| formula | space group | case | method | remark | acceptor level (0/-1) above Ev [eV] |
|---|---|---|---|---|---|
| S4Sc2Sr | Fddd, #70 | Sc-site Zr | ML-r²SCAN with HSE06 band edges | further charges may be stable | 2.8 |
| Ba4Cd3Nd2Se10 | Cmc21, #36 | Se-site P | ML-r²SCAN+rVV10 with HSE06 band edges | further charges may be stable; 4f levels left out | 0.7 |
| Si | P63/mmc, #194 | substitutional Ir | ML-DD-RSH-CAM | further charges may be stable | 0.8 |
| ordered ZnSe0.2S0.8 | I-4, #82 | S antisite on the Zn site | ML-hybrid DFT (HSE06) | further charges may be stable | 1.9 |
| GePtSe | Pca21, #29 | Se-site As | ML-r²SCAN with HSE06 band edges | further charges may be stable | 0.0 |
| Cu2Pb5S7Sr | P1, #1 | Cu vacancy | ML-r²SCAN with HSE06 band edges | further charges may be stable | 0.0 |
| Mg3MoN4 | Pmn21, #31 | H at an interstitial site | ML-DD-RSH-CAM | further charges may be stable | 3.9 |
| Cd3Li4Rb4S8Sn | Cm, #8 | S antisite on the Rb site | ML-DD-RSH-CAM | further charges may be stable | 1.1 |
| AuCs2Sn | I-4c2, #120 | Au-site Pm | ML-hybrid DFT (HSE06) | further charges may be stable; 4f levels left out | 1.0 |
| GeS3Sn | P21/c, #14 | S-site N | ML-hybrid DFT (HSE06) | further charges may be stable | 0.2 |
| BaS4SnSr2 | I-4m2, #119 | Sn-site Sb | ML-hybrid DFT (HSE06) | further charges may be stable | 1.4 |
| HfSnO3 | Pnma | V on Hf's site | ML-hybrid DFT (HSE06) | further charges may be stable | 0.6 |
| C40Si39Ti | Pm, #6 | Ti-site Pd | ML-r²SCAN with HSE06 band edges | further charges may be stable | 1.7 |
| CoInSe3Zr | Cmcm, #63 | Zr-site Pd | ML-hybrid DFT (HSE06) | further charges may be stable | 0.2 |
| Li3PSe4 | Pmn21, #31 | Li vacancy | ML-hybrid DFT (HSE06) | further charges may be stable | 0.6 |
| Cs3KGa4Te8 | P-1 | Te vacancy | ML-hybrid DFT (HSE06) | further charges may be stable | 1.7 |
| Cu4GaP3Se11Tl2 | Cmc21, #36 | Se-site N | ML-hybrid DFT (HSE06) | further charges may be stable | 0.2 |
| KOH·3H2O | P21/c, #14 | K vacancy | ML-hybrid DFT (HSE06) | further charges may be stable | 1.3 |
| AgGaSSe | Cc, #9 | Ga-site Mn | ML-hybrid DFT (HSE06) | further charges may be stable | 0.3 |
| Ag2ZnSiS4 | Pc | Ag vacancy | ML-r²SCAN with HSE06 band edges | further charges may be stable | 0.2 |
| Cu2HfTe2Se | C2/m | Ta on Hf's site | ML-DD-RSH-CAM | further charges may be stable | 0.9 |
| BCa3N3 | P4/mmm, #123 | Ca-site Na | ML-r²SCAN with HSE06 band edges | further charges may be stable | 0.1 |
| GaLiN4PY | I-4, #82 | N antisite on the Y site | ML-DD-RSH-CAM | further charges may be stable | 2.3 |
| BeCu2SiTe4 | I-42m, #121 | Si-site P | ML-hybrid DFT (HSE06) | further charges may be stable | 0.6 |
| GeS2 | P21/c, #14 | S-site Cl | ML-DD-RSH-CAM | further charges may be stable | 2.9 |
| Ba2O6ScTa | R-3, #148 | O-site N | ML-r²SCAN with HSE06 band edges | further charges may be stable | 1.8 |
| RbNaIr2PdS5 | P4/nmm | Rb on Na's site | ML-hybrid DFT (HSE06) | further charges may be stable | 1.9 |
| O12WY6 | R-3, #148 | W-site Ti | ML-r²SCAN with HSE06 band edges | further charges may be stable | 1.0 |
| Be3Se4Zn | P-43m, #215 | Se-site N | ML-hybrid DFT (HSE06) | further charges may be stable | 0.2 |
| Mg6S5Se | C2/m, #12 | Se-site N | ML-r²SCAN with HSE06 band edges | further charges may be stable | 0.5 |
| PoTeSe | P-3m1 | Se on Po's site | ML-r²SCAN+rVV10 with HSE06 band edges | further charges may be stable | 0.6 |
| Ga-jadeite (GaNaO6Si2) | - | O self-interstitial | ML-DD-RSH-CAM | further charges may be stable | 5.2 |